Properties predicted by machine learning for known or invented materials (not simulated directly).

## trirutile MgO6Ta2(100) surface, from the bulk band edges
ML-r2SCAN meta-GGA results
ionization potential: 8.26 eV

## MoO9S2(100) surface (space group P21/c, monoclinic), from the bulk band edges
ML-HSE06 hybrid DFT results
ionization potential: 10.14 eV

## FOY(001) surface (space group P4/nmm, tetragonal), from the bulk band edges
ML-r2SCAN meta-GGA results
ionization potential: 7.69 eV

## Ca2O7V2(102) surface (space group Pc, monoclinic), from the bulk band edges
ML-r2SCAN meta-GGA results
ionization potential: 7.44 eV

## K3O6Se2Tl(11-20) surface (space group P-3, trigonal), from the bulk band edges
ML-r2SCAN meta-GGA results
ionization potential: 4.98 eV

## Ca2GeB2O7 (space group P-421m), (201) surface, from the bulk band edges
ML-HSE06 hybrid DFT results
ionization potential: 7.39 eV

## AgAs2In3Se2(114) surface (space group P-4m2, tetragonal), from the bulk band edges
ML-HSE06 hybrid DFT results
ionization potential: 5.49 eV

## AsHgLiO4(011) surface (space group Fddd, orthorhombic), from the bulk band edges
ML-HSE06 hybrid DFT results
ionization potential: 7.84 eV

## Cu3N5O6(110) surface (space group Cmc21, orthorhombic), from the bulk band edges
ML-r2SCAN meta-GGA results
ionization potential: 5.69 eV

## Cu2Se4SnSr(100) surface (space group Ama2, orthorhombic), from the bulk band edges
ML-r2SCAN+rVV10 results
ionization potential: 4.03 eV

## AcNaPo2(0001) surface (space group R-3m, rhombohedral), from the bulk band edges
ML-r2SCAN+rVV10 results
ionization potential: 3.82 eV

## GeIn2Se(310) surface (space group I-42d, tetragonal), from the bulk band edges
ML-HSE06 hybrid DFT results
ionization potential: 5.06 eV

## Al2Ca4Ge2O11(100) surface (space group C2, monoclinic), from the bulk band edges
ML-r2SCAN meta-GGA results
ionization potential: 6.84 eV

## NH4MnPO4·H2O(001) surface (space group Pnma, orthorhombic), from the bulk band edges
ML-HSE06 hybrid DFT results
ionization potential: 6.03 eV

## AlAuTe2(010) surface (space group Ibam, orthorhombic), from the bulk band edges
ML-r2SCAN+rVV10 results
ionization potential: 5.13 eV

## S2Sn(010) surface (space group Ibam, orthorhombic), from the bulk band edges
ML-HSE06 hybrid DFT results
ionization potential: 7.22 eV